Estimates, from a fitted model

# ML-estimated elastic constant C11 [GPa]; ML-estimated volume per atom [Å³ per atom]; ML-estimated thermal conductivity [W/(m K)]; ML-estimated highest phonon frequency [cm-1]; ML-estimated formation enthalpy [eV per atom]
Cu₀.₄Au₀.₆: 190, 15.0, 200, 190, -0.06
YSiB₂Rh₂: 290, 13.2, 18, 780, -0.80
Y₀.₀₂Zr₀.₉₈C₀.₉₄: 460, 13.3, 32, 480, -1.06
GdMn₂SiPb: 130, 19.7, 6.0, 370, -0.43
Cu₃Sn₇: 110, 22, 38, 170, -0.07
Cu₀.₉₇Ni₀.₀₃O₂Na₂: 120, 12.9, 4.0, 620, -1.36
Bi₂Te₂.₄S₀.₆: 75, 32, 1.0, 180, -0.20
ZrC0.846B0.094: 430, 13.5, 25, 690, -1.04
Ba₂FeSO₆: 130, 14.5, 2.2, 1100, -2.48
Ti0.49V0.51: 150, 15.7, 19, 270, -0.02
Hf₀.₆Zr₀.₄ (P6₃/mmc): 160, 23, 22, 140, -0.07
Ta₀.₁W₀.₉: 508, 16.0, 110, 240, -0.06
FeAl₂S₄: 120, 19.0, 2.8, 510, -1.15
Y₀.₈Nb₀.₂B₅.₇: 460, 9.6, 35, 1200, -0.41
Ta₀.₀₅TiB₁.₉₂: 648, 8.7, 100, 880, -1.09
Na₈SeN₂: 51, 21, 2.0, 420, -0.38